Approximate values from a learned model for materials that may not exist

At the ML-r²SCAN level, Hf$_2$Nb$_2$Ga$_3$ [P6/mmm] shows an elastic constant (C44) of 101 GPa.
According to ML-r²SCAN, BaGe(AsO$_4$)$_2$ [P$\bar{3}$] has an elastic constant (C44) of 46 GPa.
According to ML-r²SCAN, Gd$_4$RuCd [F$\bar{4}$3m] has an elastic constant (C44) of 25 GPa.
According to ML-r²SCAN, Ti$_4$AlC$_2$Si [P$\bar{6}$m2] has an elastic constant (C44) of 133 GPa.
At the ML-r2SCAN+rVV10 level, Li$_3$In$_6$CoTe$_{14}$ [Imm2] shows an elastic constant (C44) of 12 GPa.
According to ML-r²SCAN, AgCd$_2$GaS$_4$ [Pmn2$_1$] has an elastic constant (C44) of 17 GPa.
At the ML-r²SCAN level, Nb$_4$AsAlC$_2$ [P$\bar{6}$m2] shows an elastic constant (C44) of 158 GPa.
At the ML-r2SCAN+U level, SiCr2O4 [Fd-3m] shows an elastic constant (C44) of 86 GPa.